Rough figures, taken from calculations and perturbed at random

According to approximate HSE06, the S vacancy immediately neighbouring Ta on the Mo sublattice in 2H-MoS2 (P63/mmc) has a binding energy evaluated at the conduction band's bottom of -0.57 eV.
At the approximate HSE06 level, the Zr_Y-O_i complex in cubic Y2O3 (Ia-3) shows an energy lowering upon pairing, Zr_Y(+1) + O_i(-2) → Zr_Y–O_i(-1) of 0.98 eV.